crystal & symmetry & case & theory & ionization potential [eV] \\
\hline
Tl$_2$Ca$_2$HfTa$_2$O$_{10}$ & P2$_1$/c & (110) facet, from the bulk band edges & ML-DFT-HSE06 & 6.05 \\